Estimated by a model fitted to DFT

Within surrogate r²SCAN+rVV10, Fm-3m LaS(100) on Pm-3m K3OI(100) (remark: this method failed a lab check: work of separation) is found to have a work of separation of 1.13 J m⁻².
hexagonal MoP (101̄0) deposited on cubic Mo (100) was studied in surrogate r²SCAN+rVV10, where its work of separation equals 5.21 J m⁻².